# Values estimated by a neural network for real and hypothetical materials (not simulated directly)

Compound; Theory; Remark; Electron barrier height [eV]
orthorhombic LaRh(001) on cubic CdSe(100); ML-r2SCAN+rVV10 with HSE06 band edges; this method failed a lab check; 0.0
hexagonal Ti(10-10) on tetragonal Cu2CdSiTe4(001); ML-r2SCAN+rVV10 with HSE06 band edges; this method failed a lab check; 0.8
fcc Ag(111) on hexagonal InN(10-10); ML-r2SCAN+rVV10 with HSE06 band edges; this method failed a lab check; -0.5
cubic Ca(111) on orthorhombic BaSi2O5(100); ML-r2SCAN+rVV10 with HSE06 band edges; this method failed a lab check; 0.6
hexagonal Zn(0001) on corundum-type Mg4Nb2O9(0001); ML-r2SCAN+rVV10 with HSE06 band edges; this method failed a lab check; 1.8
rhombohedral PtTe(0001) on orthorhombic MgSiN2(010); ML-r2SCAN+rVV10 with HSE06 band edges; this method failed a lab check; 3.7
Fd-3m TiW(100) [bcc (100)] on Ia-3 La2O3(110); ML-r2SCAN+rVV10 with HSE06 band edges; this method failed a lab check; 0.8
tetragonal MoSi2(001) on zinc-blende MgS(110); ML-r2SCAN+rVV10 with HSE06 band edges; this method failed a lab check; 1.7
P-31m Ta2N(10-10) on I-42d MgGeP2(110); ML-r2SCAN+rVV10 with HSE06 band edges; this method failed a lab check; 0.9
P42/n Zr3Ge(110) on F-43m InAs(110); ML-r2SCAN+rVV10 with HSE06 band edges; this method failed a lab check; -0.3
trigonal PtSe2(0001) on monoclinic BiScO3(010); ML-r2SCAN+rVV10 with HSE06 band edges; this method failed a lab check; 1.6
fcc Rh(111) on hexagonal Li3P(0001); ML-r2SCAN+rVV10 with HSE06 band edges; this method failed a lab check; 0.0
hexagonal TaB2(10-11) on monoclinic Y2SiO5(10-1); ML-r2SCAN+rVV10 with HSE06 band edges; this method failed a lab check; 2.3
tetragonal Mo5Si3(100) on orthorhombic Gd3GaO6(110); ML-r2SCAN+rVV10 with HSE06 band edges; "this method failed a lab check; 4f levels left out"; 1.7
trigonal Sb2Te(0001) on cubic SnF3(100); ML-r2SCAN+rVV10 with HSE06 band edges; this method failed a lab check; 0.7
tetragonal Ti3Ge(101) on α-AlAsO4(10-12), coincidence cell 2; ML-r2SCAN+rVV10 with HSE06 band edges; this method failed a lab check; 0.9
Pm-3m CoGa(110) on Pm-3m SrTiO3(100); ML-r2SCAN+rVV10 with HSE06 band edges; this method failed a lab check; 0.5
P63/mmc Ti(10-10) on C2/c Bi2Se3O10(110); ML-r2SCAN+rVV10 with HSE06 band edges; this method failed a lab check; 1.3
I4/mcm Ta2Ni(101) on Fm-3m BaTe(100); ML-r2SCAN+rVV10 with HSE06 band edges; this method failed a lab check; 0.2
tetragonal NbAs(101) on cubic MgSe2(100); ML-r2SCAN+rVV10 with HSE06 band edges; this method failed a lab check; 1.4
P4/mmm TiAlN2(001) [rock salt (100)] on Pbca ZnAs(100); ML-r2SCAN+rVV10 with HSE06 band edges; this method failed a lab check; 0.6
Fm-3m Al(100) on Pnma MoO3(100); ML-r2SCAN+rVV10 with HSE06 band edges; this method failed a lab check; 0.2
cubic Nb3Sn(100) on trigonal Mg3Nb6O11(01-12); ML-r2SCAN+rVV10 with HSE06 band edges; this method failed a lab check; 0.5
WC-type MoP(10-10) on TaInO4(110) (I41/amd); ML-r2SCAN+rVV10 with HSE06 band edges; this method failed a lab check; 1.1